Zn5Al4S11 (space group P1), C on S's site by ML-hybrid DFT (HSE06) (remark: further charges may be stable) -> transition level ε(+/0) measured from the VBM 0.99 eV
Mo(110) on KTaO3(110) (cubic perovskite structure) by ML-r2SCAN+rVV10 with HSE06 band edges -> electron barrier height -0.31 eV
V2O5 (space group #12), lead substitutional on vanadium by an ML model of the study of a defect (r2SCAN+rVV10, against HSE06's band edges, with one trapped carrier's self-interaction removed) (remark: further charges may be stable) -> defect formation enthalpy at mid-gap EF under the growth conditions most favourable to the defect 3.35 eV
BiAl6As3S2 (space group #12) by ML-DFT (r2SCAN) -> heat of formation -0.54 eV/atom
AgRbBr4 (space group #14) by ML-r2SCAN+rVV10 -> hole eff. mass 2.37 m₀
Nb9Ga8Sn3MoIr3O48 (space group P1), (01-1) surface by an ML model of the study of adsorption in HSE06+D4 (starting from r2SCAN's structures) -> C adsorption energy (HSE06+D4) 3.15 eV
UCs2Br2Cl4 (space group #12) by ML-r2SCAN+U -> predicted band gap 1.89 eV
WLu6O12 (space group #12) by ML-DFT (r2SCAN) -> ε∞ (r2SCAN) 4.34